Estimated by a model fitted to DFT

Calculations on Li on Al's site next to Li on Al's site in alpha-Al2O3 (R-3c) with surrogate DFT-HSE06 (remark: shallow levels aren't counted) yield a transition level above valence band (+2/+1) of 0.39 eV.

Calculations on the lutetium-nitrogen pair (Lu_Hf–N_O) in baddeleyite-type hafnium oxide with ML-estimated DFT-HSE06 yield a binding energy (positive if they attract) (Lu_Hf(-1) + N_O(+5) → Lu_Hf–N_O(+4)) of 1.4 eV.

With ML-DFT-HSE06, we obtain for the arsenic-chromium pair (As_Si–Cr_i) in 3C-silicon carbide (remark: shallow levels aren't counted) a transition level above valence band (+3/+2) of 0.38 eV.